According to ML-HSE06+SOC, the InP–InAlAs (In fraction 0.625) heterointerface on a (110) GaSb substrate (remark: this method failed a lab check) has a hole barrier from the first layer into the second of -0.19 eV.

According to ML-HSE06+SOC, the InAlAs (In fraction 0.1875)–InGaAs (In fraction 0.5) heterointerface on a (001) InP substrate (remark: this method failed a lab check) has a hole barrier from the first layer into the second of -0.35 eV.

According to ML-r2SCAN+rVV10, Pd as a dilute alloying solute in black arsenic has a heat of solution from its element of 0.06 eV.

According to ML-hybrid DFT (HSE06), a (001) slab of orthorhombic Sr2BC2H [Pnma] (from the bulk band edges) has an ionization energy of 3.50 eV.

According to ML-DFT (r2SCAN), monoclinic Ca5VP4 [P21/m] has an estimated band gap of 0.21 eV.

According to ML-r2SCAN with HSE06 band edges, Na on Rb's site in RbNa2YSi6O15 [Imma] (in the growth that favours it most) (remark: further charges may be stable) has a formation energy with Fermi level in mid gap of 0.28 eV.

According to ML-r2SCAN+rVV10 with HSE06 band edges, a N_Se center in rhombohedral molybdenum diselenide [R3m] (at the defect's most favorable μ limit) (remark: further charges may be stable) has a formation energy with Fermi level in mid gap of 1.05 eV.

At the ML-DFT (r2SCAN) level, a (111) slab of cubic WRh2Ir [Fm-3m] shows a surface energy of 2.72 J/m2.

At the ML-DFT (r2SCAN) level, the Fe_Y + Y_Fe antisite pair in cubic Na5YFe4Sb13 [Im-3] (charge: 0) shows an energy to exchange two nearby atoms of 2.73 eV.

According to ML-DFT (r2SCAN), tetragonal CaPdAlGe2 [I-4m2] has a plasma frequency of 4.25 eV.

According to ML-DFT (r2SCAN), the (10-10) surface of Y3Mn2Fe7 [R-3m] has a surface energy of 1.72 J/m2.

According to ML-DFT (r2SCAN), Ti3O3N2 [Cmcm] (at 300 K) has an isotopically pure lattice thermal conductivity of 9.9 W/(m K).

According to ML-DFT (r2SCAN), triclinic PrDyTa2O8 [P-1] (at T = 300 K) has an isotopically pure lattice thermal conductivity of 3.12 W/(m K).

According to ML-r2SCAN with HSE06 band edges, a P_Sn center in thoreaulite (SnTa2O6) (at the defect's most favorable μ limit) (remark: further charges may be stable) has a formation energy with Fermi level in mid gap of 2.43 eV.

According to ML-r2SCAN and r2SCAN+rVV10, orthorhombic C8H5NOS2 [Pna21] has an electronic permittivity of 3.46.

According to an ML model of a dielectric-dependent hybrid+SOC, the LaGa0.25Sc0.75O3–SrSnO3 heterointerface on a (001) SrHf0.75Ti0.25O3 substrate (remark: this method failed a lab check) has a hole barrier from the first layer into the second of 0.67 eV.

At the ML-r2SCAN+U level, a neutral Va_O center in orthorhombic MgV3O8 [Iba2] (O-rich) shows a formation energy of 2.85 eV.

According to ML-r2SCAN+rVV10 with HSE06 band edges, fluorite-type NiSi2 (111)/α-BiNbO4 (010) (remark: this method failed a lab check) has an electron barrier of 1.65 eV.

At the ML-DFT (r2SCAN) level, a (001) slab of orthorhombic V2FeSi [Fmmm] shows a surface energy of 2.52 J/m2.

At the ML-DFT (r2SCAN) level, an amorphous SiO2/HfO2 stack with an oxide layer whose cations are 75% calcium and 25% tantalum (remark: a learned potential made the glass; this method failed a lab check; the HfO2 is largely crystalline) shows a threshold shift of -0.703 V.

According to ML-HSE06+SOC, the CdTe–ZnCdTe (Zn fraction 0.0625) heterointerface on a (001) CdTe substrate (remark: this method failed a lab check) has an electron barrier from the first layer into the second of 0.01 eV.

At the ML-HSE06+SOC level, the GaAsSb (Sb fraction 0.5625)–Cd0.25Mg0.75S0.4375Se0.5625 heterointerface on a (001) GaP0.375Sb0.625 substrate (remark: this method failed a lab check) shows an electron barrier from the first layer into the second of 0.16 eV.

At the ML-hybrid DFT (HSE06) level, K on Ba's site in BaAuSF [Cmme] (remark: further charges may be stable) shows a transition level above valence band (0/-1) of 0.00 eV.

At the ML-r2SCAN+D3 level, non-crystalline Si10As16Te74 (remark: a learned potential made the glass) shows an estimated gap without tail states of 1.01 eV.

At the ML-r2SCAN+rVV10 level, a (11-1) slab of monoclinic Sc2Br3 [C2/m] shows a surface energy of 0.20 J/m2.

According to ML-DFT (r2SCAN), tetragonal FeRu2RhAl2 [P4mm] has a formation energy of -0.57 eV/atom.

At the ML-DFT (r2SCAN) level, Sn/BeTe (001) shows an interface energy of 0.45 J/m².

At the ML-hybrid DFT (HSE06) level, rhombohedral TlAcO3 [R-3c] shows a static dielectric constant of 32.6.

According to ML-hybrid DFT (HSE06), triclinic Ca6Y3B8N18 [P1] has an estimated band gap of 1.07 eV.

At the ML-DFT (r2SCAN) level, a (013) slab of triclinic NbMoP8O24 [P1] shows an ionization energy of 6.70 eV.

At the ML-r2SCAN+rVV10 level, non-crystalline (Al2O3)0.296(ZrO2)0.592(Sc2O3)0.113 (remark: a learned potential made the glass) shows a density of 4.40 g/cm³.

According to ML-hybrid DFT (HSE06), non-crystalline Si13As30Te20Se37 (remark: a learned potential made the glass) has an estimated gap without tail states of 2.00 eV.